However they are worded, all statements below give machine-learned estimates of the named method's results, not calculations or measurements. Some random noise has been added.

In the ML-predicted HSE06 description of the Mn(i)–Ni(i) complex in ferroelectric orthorhombic HfO2, the binding energy (positive if they attract) (between neutral defects) is about 0.8 eV.
For the pairing energy (positive = bound) for neutral defects of the complex formed by a zinc interstitial and tungsten incorporated on the boron sublattice in zinc-blende BAs, ML-predicted HSE06 yields 3.2 eV.
In ML-predicted HSE06, the pairing energy (isolated defects minus complex) for neutral pair from neutral constituents associated with beryllium incorporated on the yttrium sublattice adjacent to tantalum in an interstitial position in cubic Y2O3 is 6.9 eV.
Turning to interstitial Ni adjacent to a Si-for-Al substitution (Ni$_\text{i}$–Si$_\text{Al}$) in θ-Al$_2$O$_3$, the ML-predicted HSE06 binding energy of the complex for neutral defects (energy released on pairing) amounts to 0.3 eV.
The ML-predicted HSE06 number for the binding energy (neutral pair from neutral constituents, > 0 is attractive) of S incorporated on the O sublattice paired with the Zr interstitial in cubic In2O3 is about -0.26 eV.
Within ML-predicted HSE06, the defect-pair binding energy (all species neutral, positive for attraction) for an adsorbed Mn atom in the first coordination shell of a single F adatom in 1L MoSe2 comes to about 2.8 eV.
At the ML-predicted HSE06 level, the binding energy (positive if they attract) (between neutral defects) for a nearest-neighbor N_i–Bi_O pair in alpha-alumina (R-3c) is 4.2 eV.
Our ML-predicted HSE06 estimate of the E_bind for neutral defects (positive = bound) for an iron–lithium defect pair (Fe_{i}–Li_{i}) in cassiterite (SnO2) is 0.2 eV.
